{"compound": "NaSr2AcTe4", "space_group": "#10", "method": "ML-r2SCAN+rVV10", "effective hole mass [m0]": 0.89}
{"compound": "YAl3N4", "space_group": "#8", "method": "ML-r²SCAN", "effective hole mass [m0]": 3.3}